formula & space group & functional & remark & result \\
\hline
diamond(100) contacted by niobium disilicide & - & ML-r2SCAN with HSE06 band edges & this method failed a lab check & electron barrier 4.2 eV \\
Ba2MgAu (11-20) & R3m, rhombohedral & ML-DFT (r2SCAN) & - & surface energy 0.4 J/m2 \\
BaPdPtAl & Pmmm, orthorhombic & ML-DFT (r2SCAN) & - & formation energy -0.8 eV/atom \\
La3FeSi2Ni7Rh6 & P2_1/m, monoclinic & ML-DFT (r2SCAN) & - & plasma frequency 2.4 eV \\
Sr2CaZn & Fdd2, orthorhombic & ML-DFT (r2SCAN) & - & plasma frequency 2.4 eV \\
Mn2Pt5Au (112) & P4/mmm, tetragonal & ML-DFT (r2SCAN) & - & work function 5.1 eV \\
Be3WMo2N6 & P3m1 & ML-DFT (r2SCAN) & - & static dielectric constant 20 \\
Sr5Ta4O15 (10-10) & P-3m1, trigonal & ML-DFT (LDA) & - & ionization energy 6.1 eV \\